## ZnGa2HfS6 (P321, #150)
ML-r2SCAN+rVV10 results
remark: without LO-TO splitting
highest-frequency Γ mode without LO–TO splitting: 406 cm-1